Estimates, from a fitted model

For each compound: ML-estimated thermal conductivity [W/(m K)]; ML-estimated Debye temperature Θ_D [K]; ML-estimated atomic volume Ω [Å³ per atom]
lead(IV) iodide is 0.454, 96.7, 44.2
AlSb$_{0.85}$N$_{0.15}$ is 4.84, 286, 25.4
Er-Ni-Sn compound ErNi6Sn6 is 19.4, 317, 17.18
CuO$_{5}$Si$_{2}$ is 6.4, 493, 12.02
gallium copper selenide (Ga$_{0.9}$Cu$_{1.1}$Se$_{2.5}$) is 2.79, 229, 22.0
Ba$_{3}$Ge$_{2}$Te$_{6}$ is 0.69, 151, 36.6
intermetallic BaPbSn is 0.91, 165, 35.4
cubic oxygen monofluoride (F$\bar{4}$3m) is 2.53, 153, 15.20
praseodymium zirconium antimonide (Pr$_{3}$ZrSb$_{5}$) is 8.6, 235, 27.2
DyBe$_{2}$SeCl$_{5}$ is 1.38, 202, 24.2
GeBTe3 is 1.63, 188, 26.8
intermetallic K$_{2}$AgBiY$_{6}$ is 0.96, 198, 33.1
NaAgSe is 0.78, 215, 21.8
intermetallic MgRbBi is 2.57, 187, 35.2
BaLiGa3Se6 is 0.79, 222, 25.5
Sm2Sr4Cu2O9 is 3.00, 398, 14.36